Surrogate-model predictions (not simulated directly).

We ran ML-r2SCAN+D3 on amorphous Sb15Si17Se47Te21 (remark: a learned potential made the glass) and found that its formation energy is -0.22 eV/atom.
We ran ML-r2SCAN on the (001) surface of CaAuAl2 (Cmcm) and found that its work function is 4.01 eV.
We ran ML-r2SCAN on the ErSi/In₂AsP(110) interface and found that its interface energy is -0.32 J/m².
We ran an ML model of a dielectric-dependent hybrid + spin-orbit coupling on Sr0.5Pb0.5Ti0.75Ge0.25O3/LaAlO3 on LaAlO3(001) (remark: this method failed a lab check) and found that its electron barrier from the first layer into the second is 1.83 eV.